54.7SiO₂-33.5MgO-11.7Y₂O₃ glass (mol%)
functional: ML-r2SCAN
remark: a learned potential made the glass
ΔE_f: -3.13 eV/atom

amorphous As19Ge26Se17S38
functional: ML-r2SCAN+D3
remark: a learned potential made the glass
ΔE_f: -0.15 eV/atom

amorphous Si92Sc8 oxynitride with 37% N
functional: ML-r2SCAN
remark: a learned potential made the glass
ΔE_f: -2.18 eV/atom

amorphous Al37Si37Sr20Ti6 oxide
functional: ML-r2SCAN
remark: a learned potential made the glass
ΔE_f: -3.13 eV/atom

glassy Ge0.67Ta0.29Ti0.04O1.84N0.2
functional: ML-r2SCAN
remark: a learned potential made the glass
ΔE_f: -2.23 eV/atom

amorphous Sb11Se89
functional: ML-r2SCAN+D3
remark: a learned potential made the glass
ΔE_f: 0.05 eV/atom

amorphous Sb77Ta23 oxide
functional: ML-r2SCAN
remark: a learned potential made the glass
ΔE_f: -1.99 eV/atom

amorphous S oxynitride with 33% N
functional: ML-r2SCAN
remark: a learned potential made the glass
ΔE_f: -1.44 eV/atom

Ga₁₄Sb₁₅Te₄₂Se₂₉ glass
functional: ML-r2SCAN+D3
remark: a learned potential made the glass
ΔE_f: -0.18 eV/atom

amorphous Sb28Ga22Ge50
functional: ML-r2SCAN+D3
remark: a learned potential made the glass
ΔE_f: -0.14 eV/atom

38.3Al₂O₃-49.6GeO₂-12Y₂O₃ glass (mol%)
functional: ML-r2SCAN
remark: a learned potential made the glass
ΔE_f: -2.87 eV/atom

Sb₂₁Si₁₀Se₅₆S₁₃ glass
functional: ML-r2SCAN+D3
remark: a learned potential made the glass
ΔE_f: -0.23 eV/atom

amorphous Al78Ta19Si3 oxide
functional: ML-r2SCAN
remark: a learned potential made the glass
ΔE_f: -3.07 eV/atom

amorphous Sb17Te24Se59
functional: ML-r2SCAN+D3
remark: a learned potential made the glass
ΔE_f: -0.02 eV/atom

Mg₀.₅₇Si₀.₄₃O₀.₇₆N₀.₄₄₆ glass
functional: ML-r2SCAN
remark: a learned potential made the glass
ΔE_f: -2.20 eV/atom

Y₀.₇Ta₀.₃O₁.₅₉₂N₀.₁₃₈ glass
functional: ML-r2SCAN
remark: a learned potential made the glass
ΔE_f: -3.23 eV/atom